Surrogate-model predictions.

| crystal | symmetry | theory | electronic contribution to the dielectric constant |
|---|---|---|---|
| olivine-type CaMnGeO$_4$ | - | ML-hybrid DFT (HSE06) | 3.14 |
| trigonal AlFeSeO$_6$ | P-31c | ML-hybrid DFT (HSE06) | 4.52 |